| Compound | Symmetry | Case | Theory | Result |
|---|---|---|---|---|
| 1L MoSSe (Se side down) in contact with RhTe2 | - | - | ML-r²SCAN+rVV10 | unrelaxed W_sep 0.32 J/m² |
| SrLaCuN2 | Cmmm | (110) surface | ML-r²SCAN | work function 2.14 eV |
| ZnO(000-1)–Ti3Pd5 interface | - | - | ML-r²SCAN | interfacial energy γ -1.65 J/m² |
| NiZn2 | Pnma | - | ML-r²SCAN, quasi-harmonic to first order | direction-averaged linear expansion coefficient αL(300 K) computed with the r2SCAN functional 16.6 ppm/°C |